Estimates, from a fitted model

# ML-estimated band gap [electron volts]; ML-estimated Debye temperature [kelvin]; ML-estimated shear modulus [GPa]
Ho2Se7Tl2Zn3 is 1.80, 188, 21
Na0.8Li1.2Ga2GeS6 is 3.53, 283, 17
Bi3LiGeO7 is 3.14, 287, 35
DyP3Zn3 is 0.78, 357, 48
Na4MgSn2Se6 (C2, monoclinic) is 1.96, 207, 15
Rb2GeS4Cu2 is 2.59, 243, 18
Ca0.05NiO6Sr1.95W is 3.17, 422, 69
AsC4BrF10 is 5.05, 175, 4.8
CdTbCsO3 is 3.55, 271, 34
Al0.1296B0.0054Ga0.365In0.5P is 2.03, 360, 41
CuC2Br3N is 2.55, 148, 6.0
Eu2CdO4 is 3.40, 324, 47
Rb1.1As0.1Se1.9 is 1.55, 144, 7.4
Bi2S0.04Te1.96Se is 0.27, 165, 19
AgIn2S3I is 2.03, 169, 13
Li0.05Zn0.95O is 3.28, 424, 43
Cd4Tb2Na2K2Te9 is 1.69, 154, 13
Ca0.01Ba0.99ClF is 7.83, 252, 21
PbTeO4 (lead(II) tellurate) (Pnma, orthorhombic) is 3.27, 273, 35
Pr12Al10Sr8O41 is 5.23, 534, 100
Ag2C2Se5 is 2.36, 130, 6.7
AgHgO0.8S0.2Br is 2.15, 118, 9
ScCd6As5 is 0.35, 211, 26
CuSbPbSe2.26S0.74 is 0.94, 181, 17